Estimates, from a fitted model

For each compound: ML-estimated formation enthalpy [eV atom⁻¹]; ML-estimated incompressibility [GPa]; ML-estimated Debye temperature Θ_D [K]; ML-estimated shear modulus [GPa]
Co₃Sn₄: -0.10 122 317 60
ReP₂: -0.47 219 530 142
Tb3MnNb3O13: -3.28 166 440 68
K₂PbBr₄: -1.53 13.7 136 7.4
MgH₈CrO₈: -1.38 31.0 423 16.6
TmV3: 0.01 103 245 32.2
Eu(LiO)₃: -2.60 92 510 57
Ca4Gd12Sn11: -0.83 56 224 33.6
Fe₂SnGa: -0.09 113 337 57
SePb₂O₅: -1.12 42.0 203 16.8
Ru₂In: 0.09 201 295 69
Cs₂Cd₂BiF₉: -2.58 42.8 222 18.1
LaRh₂O₄F: -2.11 145 369 52
Cs₆CeAgPbBr₁₂: -1.80 13.4 118 6.3
Nb₃.₁Ge₀.₉: -0.28 171 305 75
ReAg₂O₄: -1.07 48.4 148 9.1